Output of a DFT surrogate for materials that may not exist (not simulated directly).

triclinic LaCoO3 in P-1; ML-r2SCAN+U and HSE06; static k value 28.7
LaRh2MgGe in P4/nmm, (100) surface; ML-r²SCAN; work function 3.67 eV
P3_121 GeO2(10-10) on P-3m1 HfS2(0001); ML-r2SCAN+rVV10 with HSE06 band edges; VBM of GeO2 relative to HfS2 -2.87 eV
tetragonal ReIrAl3 in I4_1/amd; ML-r²SCAN; plasma frequency 4.03 eV
R-3 La4Ti3O12(10-14)/Pbam Ca2SnO4(101); ML-r2SCAN+rVV10 (remark: this method failed a lab check); work of separation per unit area 1.66 J/m^2
(010)-oriented monoclinic ZrVO4 surface in C2/m, from the bulk band edges; ML-HSE06; IP 6.57 eV
P4/mmm CuAu(101) on R-3m CuInO2(01-12); ML-r2SCAN+rVV10 with HSE06 band edges (remark: this method failed a lab check); n-type SBH 0.49 eV
tetragonal Rh2Zn4SnGe3 in P-4m2; ML-r²SCAN; E_f -0.16 eV per atom
monoclinic Ti4Mn3H3 in Cm; ML-r²SCAN; G-modulus 55 GPa
CaAgTiTaO6 in R3; ML-r²SCAN; E_f -2.83 eV per atom
Li2LuBiSe4 in P2/m, (001) surface; ML-r2SCAN+rVV10; IP 4.50 eV
SrO0.214N0.524 glass; ML-r2SCAN with HSE06's shift (remark: a learned potential made the glass; this method failed a lab check); predicted optical band gap (Tauc) 2.10 eV
(11-22)-oriented hexagonal Sc3Zr2Si3 surface in P6_3/mcm; ML-r²SCAN; work function 3.57 eV
(20-1)-oriented monoclinic AlMoO4 surface in C2/m; ML-r²SCAN; IP 6.14 eV
NbVMoRu in P4mm; ML-r²SCAN; bulk modulus B0 243 GPa
rhombohedral Mg15Ti16RuO48 in R3; ML-r²SCAN; predicted band gap 1.36 eV